Estimates for ideal, clean interfaces

At the ML-r²SCAN+rVV10 level, tetragonal MoO₂(100) on CsCl-type HoRh(110) shows a work of separation of 2.74 J/m².
According to ML-r²SCAN+rVV10, t-ZrO₂(100) on rosiaite-type PbSb₂O₆(101̄1) has a work of separation of 1.66 J/m².
According to ML-r²SCAN+rVV10, D0a Cu₃Al(100) on orthorhombic AuSn₄(001) has a work of separation of 1.62 J/m².
At the ML-r²SCAN+rVV10 level, CrSi2-type NbGe₂(101̄0) on tetragonal NbPd₃(001) shows a work of separation of 3.69 J/m².
At the ML-r²SCAN+rVV10 level, Im-3m Li(110) on Fm-3m Fe3Si(111) shows a work of separation of 2.21 J/m².
At the ML-r²SCAN+rVV10 level, MgCu2-type YNi₂(110) on tetragonal TiAl₃(101) shows a work of separation of 3.97 J/m².
According to ML-r²SCAN+rVV10, rhombohedral perovskite LaCuO₃(011̄2) on rutile-type IrO₂(100) has a work of separation of 2.47 J/m².
At the ML-r²SCAN+rVV10 level, Rh(111) on B-ended W2B(001) (CuAl2 structure) (remark: this method has passed no lab check, and failed one on pairs that react) shows a work of separation of 4.95 J/m².
At the ML-r²SCAN+rVV10 level, tetragonal CdZnTe₂(001) [zincblende (100)] on β-Li₃Sb(100) shows a work of separation of 1.49 J/m².
At the ML-r²SCAN+rVV10 level, I-4 Ni3P(110) on Pm-3m NbRh3(110) shows a work of separation of 3.5 J/m².
At the ML-r²SCAN+rVV10 level, Pm-3m SrTl(111) on Ibam SiS2(100) (remark: this method failed a lab check: work of separation) shows a work of separation of 0.39 J/m².
According to ML-r²SCAN+rVV10, Pm-3m TaIr3(111) on Pm-3m TiIr3(111) has a work of separation of 6.51 J/m².
At the ML-r²SCAN+rVV10 level, La(001) in contact with CeO₂(111) (remark: this method failed a lab check: a work of adhesion's change between two substrates) shows a work of separation of 2.35 J/m².
According to ML-r²SCAN+rVV10, orthorhombic Zn₂SnO₄(010) [spinel (110)] on tetragonal PtS(101) has a work of separation of 1.45 J/m².
At the ML-r²SCAN+rVV10 level, tetragonal CoSn₂(110) on L12 VRh₃(111) shows a work of separation of 3.33 J/m².
At the ML-r²SCAN+rVV10 level, cubic AgBr(111) on anosovite-type Ta₃N₅(001) shows a work of separation of 1.12 J/m².